Machine-learning estimates, not calculations

hexagonal SrCuAs(10-10) grown on rhombohedral KNdS2(10-14) / surrogate r2SCAN+rVV10 / separation work: 1.04 J/m²
orthorhombic titanium monosilicide (210) grown on monoclinic scandium tantalate (010) / surrogate r2SCAN+rVV10 (remark: this method failed a lab check: work of separation) / separation work: 1.23 J/m²
cubic Laves phase PrMg2(111) grown on orthorhombic Ag3Sn(100) / surrogate r2SCAN+rVV10 / separation work: 1.98 J/m²
hexagonal SrPd5(10-10) grown on tantalum nitride (10-10) (P-62m) / surrogate r2SCAN+rVV10 / separation work: 4.25 J/m²
Pt3Sn(111) on ZrC(001) (rock salt structure) / surrogate r2SCAN+rVV10 (remark: this method has passed no lab check, and failed one on pairs that react) / ideal work of separation (W_sep): 2.59 J/m²
hexagonal cadmium(10-11) grown on NaCl-type lithium iodide (100) / surrogate r2SCAN+rVV10 (remark: this method failed a lab check: work of separation) / separation work: 0.31 J/m²
orthorhombic niobium monoboride (010) grown on cubic Laves phase YRh2(110) / surrogate r2SCAN+rVV10 / separation work: 4.56 J/m²
P4/mmm MnGa(001) on Fm-3m Ni(111) / surrogate r2SCAN+rVV10 / separation work: 4.48 J/m²
trigonal Ni2In3(0001) grown on trigonal magnesium chloride (0001) / surrogate r2SCAN+rVV10 (remark: this method failed a lab check: work of separation) / separation work: 0.22 J/m²
monoclinic Ba2Bi2O5(10-1) grown on monoclinic yttrium disilicate (110) / surrogate r2SCAN+rVV10 / separation work: 0.86 J/m²
CsCl-type ErMg(100) grown on pyrochlore-type lanthanum zirconate (110) / surrogate r2SCAN+rVV10 (remark: this method failed a lab check: work of separation) / separation work: 1.39 J/m²
B1 lanthanum bismuthide (100) grown on cubic rubidium chloride (100) / surrogate r2SCAN+rVV10 (remark: this method failed a lab check: work of separation) / separation work: 0.53 J/m²